ML-r2SCAN predicts that the (10-1) surface of Rb2Cr4O7 (P21/m) has a surface energy of 0.83 J m⁻².